Machine-learned estimates follow: all values approximate what the named method would give, and none is a calculation or measurement. Some random noise has been added.

If you need the best-site segregation energy (interface minus semiconductor interior) for N at a site normally held by Si at the plane of contact between Al (fcc) and SiGe(001) (remark: an idealized interface), ML-predicted r2SCAN gives -0.63 eV.
For the 1NN complex of substitutional Cd with vanadium on a host lattice site in Si (Fd-3m), the binding energy (separated minus paired, all defects neutral) at the ML-predicted HSE06 level of theory is about 1.3 eV.
The ML-predicted r2SCAN data give the segregation energy (energy change on moving the dopant from inside the semiconductor to its most stable interface site) for one Bi atom in place of a host Si atom at an interface site in the amorphous ScTaO4/Si(001) stack (remark: an idealized interface; a learned potential made the glass) as -0.5 eV.
The interstitial detachment energy (cost of moving the added interstitial far from the cluster, all species neutral) for Ge (Fd-3m) containing the Ni interstitial attached to a dopant-vacancy complex of composition Be3V, according to ML-predicted HSE06, is 1.9 eV.
ML-predicted r2SCAN minimum segregation energy (interface minus semiconductor interior, at the most favourable site) for an interface between HfSn and SiGe(110) containing S on the Si sublattice (remark: an idealized interface): about -3.4 eV.
